# Predictions of a model fitted to DFT for known or invented materials (not first-principles results)

Task: estimate the ML-r2SCAN+rVV10 result for Ga2Sn2Se5 (space group Pna21).
Answer: electron effective mass 0.5 electron masses

Task: estimate the ML-r2SCAN meta-GGA result for MgO32Te8Zn7 (space group C2, #5).
Answer: electron effective mass 0.3 electron masses

Q: What does ML-r2SCAN meta-GGA give for Ag10O13Ti2Zr2 (space group P1, #1)?
A: The electron effective mass is 0.7 electron masses.

Task: estimate the ML-r2SCAN+rVV10 result for Be3Se2Te (space group Pban, #50).
Answer: electron effective mass 0.4 electron masses

Task: estimate the ML-r2SCAN+U result for K2Mn(SeO4)2·2H2O (space group P-1).
Answer: electron effective mass 0.6 electron masses

Q: What does ML-r2SCAN meta-GGA give for C7H12Cl6N6O6 (space group C2, #5)?
A: The electron effective mass is 9 electron masses.

Task: estimate the ML-r2SCAN meta-GGA result for X1-neodymium oxyorthosilicate.
Answer: electron effective mass 1.6 electron masses

Q: What does ML-r2SCAN meta-GGA give for ThP2S6 (space group P42/m)?
A: The electron effective mass is 2.1 electron masses.

Task: estimate the ML-r2SCAN+rVV10 result for C8H7NO2 (space group I4_1/a, #88).
Answer: electron effective mass 5 electron masses

Q: What does ML-r2SCAN+rVV10 give for Cs6Dy21IO34 (space group C2/m, #12)?
A: The electron effective mass is 0.7 electron masses.

Q: What does ML-r2SCAN+rVV10 give for C12H18Br4N2OZn (space group P-1, #2)?
A: The electron effective mass is 8 electron masses.

Task: estimate the ML-r2SCAN meta-GGA result for Ba2InKO4 (space group P4/mmm, #123).
Answer: electron effective mass 0.4 electron masses

Q: What does ML-r2SCAN meta-GGA give for CsBO2 (space group I-42d)?
A: The electron effective mass is 0.5 electron masses.

Task: estimate the ML-r2SCAN+rVV10 result for LaAl3Te6 (space group P-1).
Answer: electron effective mass 0.7 electron masses

Task: estimate the ML-r2SCAN+U result for CoCu2O5Sc (space group Cmce, #64).
Answer: electron effective mass 2.1 electron masses

Q: What does ML-r2SCAN+rVV10 give for CdCuS3Sc (space group R3m, #160)?
A: The electron effective mass is 1.1 electron masses.